Neural-network predictions (not first-principles results).

ML-r²SCAN run on ZnB2O4 in R-3, rhombohedral finished: electronic permittivity by r2SCAN = 3.12
an ML model of a learned potential run on a-Si0.43Sc0.32Sr0.25O0.99N0.4 finished: density = 3.55 g/cm³
ML-r²SCAN run on amorphous ZrO2–crystalline Ni3V interface (remark: a learned potential made the glass; this method failed a lab check) finished: effective work function = 4.16 eV
ML-r2SCAN+rVV10 run on CaXeF8 in P422, tetragonal finished: predicted band gap = 3.03 eV
ML-r2SCAN+rVV10 run on C6H21BN3P in Cc, monoclinic finished: formation energy = -0.19 eV per atom
an ML model of a dielectric-dependent hybrid + SOC run on LaScO3/Ba0.5Sr0.5TiO3 on SrHf0.5Sn0.5O3(001) (remark: this method failed a lab check) finished: electron barrier from the first layer into the second = -2.64 eV
ML-RPBE run on TaZnPt4 in C2/m, monoclinic, (1 1 -2) facet finished: adsorption energy of H by RPBE = -0.26 eV
ML-r²SCAN run on Ag alloyed with Cr (T = 750 K) finished: free energy of segregation to grain boundaries = -0.03 eV
ML-r2SCAN+U run on Ba3Cr3Sn2O16 in Cm, monoclinic finished: shear modulus = 24.9 GPa
an ML model of a dielectric-dependent hybrid + SOC run on β-Al1.25In0.5Ga0.25O3–β-Al0.75In0.5Ga0.75O3 heterointerface on a (001) β-Al0.75Ga1.25O3 substrate (remark: this method failed a lab check) finished: hole barrier from the first layer into the second = -0.22 eV
ML-r²SCAN run on NiZnGa4 in R3m, rhombohedral finished: shear modulus = 34.7 GPa
ML-r²SCAN run on Ni4Sn2H in C2/m finished: formation energy = -0.09 eV per atom